Properties predicted by machine learning:

ML-r2SCAN+rVV10 run on Tl(0001) on HfSi(210) (FeB structure) finished: vertical distance across the interface = 2.33 Å
ML-r2SCAN+rVV10 run on CuZn(110) on MgF2(100) finished: vertical distance across the interface = 2.60 Å